Surrogate-model predictions

We ran ML-r²SCAN+rVV10 on a hexagonal Nb5N6(10-12)/tetragonal Ti3Ge(110) junction and found that its interface separation energy is 4.1 J/m².
When a NaCl-type KH(100)/cubic SrZrO3(100) junction is calculated with ML-r²SCAN+rVV10, the interface separation energy is 1.6 J/m².
When Fm-3m Co(111) on Pm-3m CoAl(110) is calculated with ML-r²SCAN+rVV10, the interface separation energy is 4.3 J/m².
When a cubic LaH2(111)/cubic Ti2C(111) junction is calculated with ML-r²SCAN+rVV10, the interface separation energy is 2.4 J/m².
When the TiN(001)/BaF2(111) interface is calculated with ML-r²SCAN+rVV10 (remark: this method failed a lab check: a work of adhesion's change between two substrates), the work of interfacial separation per unit area is 0.6 J/m².
When a rutile-type RuO2(110)/trigonal HfS2(0001) junction is calculated with ML-r²SCAN+rVV10 (remark: this method failed a lab check: work of separation), the interface separation energy is 0.4 J/m².
We ran ML-r²SCAN+rVV10 on a tetragonal CaMoO4(101)/tetragonal AgAlS2(110) junction and found that its interface separation energy is 0.5 J/m².
We ran ML-r²SCAN+rVV10 on a monoclinic Pd5B2(100)/cubic Laves phase YNi2(110) junction and found that its interface separation energy is 3.6 J/m².
We ran ML-r²SCAN+rVV10 on a hexagonal YSF(10-10)/rhombohedral Al2O3(0001) junction and found that its interface separation energy is 0.8 J/m².
When a hexagonal Ta2GaC(0001)/cubic RbF(100) junction is calculated with ML-r²SCAN+rVV10 (remark: this method failed a lab check: work of separation), the interface separation energy is 0.3 J/m².
When a hexagonal Be(10-10)/cubic LaSe(100) junction is calculated with ML-r²SCAN+rVV10, the interface separation energy is 1.6 J/m².
We ran ML-r²SCAN+rVV10 on an α-Co2Si(001)/hexagonal Mn5Ge3(10-10) junction and found that its interface separation energy is 3.1 J/m².
We ran ML-r²SCAN+rVV10 on a fcc Cu(100)/TiO2(112) (I41/amd) junction (remark: this method failed a lab check: work of separation) and found that its interface separation energy is 0.8 J/m².
We ran ML-r²SCAN+rVV10 on Bi(0001) on C(001) (diamond structure) (remark: this method failed its lab check) and found that its work of interfacial separation per unit area is 0.7 J/m².
When R-3c InBO3(10-11) on P212121 Ag2GeO3(010) is calculated with ML-r²SCAN+rVV10, the interface separation energy is 1.3 J/m².
We ran ML-r²SCAN+rVV10 on a tetragonal WSi2(101)/tetragonal Ni3P(110) junction and found that its interface separation energy is 3.3 J/m².
When a Cu3Au-type VIr3(111)/cubic BaO(100) junction is calculated with ML-r²SCAN+rVV10 (remark: this method failed a lab check: work of separation), the interface separation energy is 1.3 J/m².
We ran ML-r²SCAN+rVV10 on Pnma TiSi(110) on I4/mmm ZrH2(101) and found that its interface separation energy is 2.2 J/m².
We ran ML-r²SCAN+rVV10 on P63/mmc Co(10-10) on I-42d SiO2(100) (remark: this method failed a lab check: work of separation) and found that its interface separation energy is 2 J/m².
When a full-Heusler Co2MnAl(111)/tetragonal Pt2Si(112) junction is calculated with ML-r²SCAN+rVV10, the interface separation energy is 3.9 J/m².
When an orthorhombic NiSi(011)/B2 TmTl(100) junction is calculated with ML-r²SCAN+rVV10, the interface separation energy is 3.4 J/m².
We ran ML-r²SCAN+rVV10 on a hexagonal YSi2(11-20)/bct Pa(101) junction and found that its interface separation energy is 2.7 J/m².
We ran ML-r²SCAN+rVV10 on the Pt3Sn(111)/MgB2(10−11) interface (remark: this method has passed no lab check, and failed one on pairs that react) and found that its work of interfacial separation per unit area is 2.9 J/m².
We ran ML-r²SCAN+rVV10 on the Pb(111)/ZnTiO3(10−14) interface (remark: this method failed a lab check: a work of adhesion's change between two substrates) and found that its work of interfacial separation per unit area is 0.5 J/m².